Task: estimate the ML-r2SCAN result for amorphous Ca–B–Te (15 at.% Ca, 9 at.% B and 76 at.% Te) (remark: a learned potential made the glass; the modulus is about 15% above a fully relaxed glass's).
Answer: Young modulus 21.5 GPa

Task: estimate the ML-r2SCAN result for Ti4Mn2Zn2CrGeN3 (space group P3).
Answer: estimated Eg 0.00 eV

Q: What does an ML model of a dielectric-dependent hybrid + spin-orbit coupling give for the BiYO3/Sr0.5Pb0.5ZrO3 heterojunction, coherently strained to (001)-oriented SrHf0.5Ge0.5O3 (remark: this method failed a lab check)?
A: The conduction band discontinuity ΔEc (positive if higher in Sr0.5Pb0.5ZrO3) is 0.35 eV.

Task: estimate the ML-r²SCAN+D3 result for amorphous As–Se–S (10 at.% As, 58 at.% Se and 32 at.% S) (remark: a learned potential made the glass).
Answer: formation energy E_f 0.07 eV/atom